- (11-24)-oriented CaCdPb surface (space group P63/mmc, hexagonal): ML-r2SCAN meta-GGA WF 3.69 eV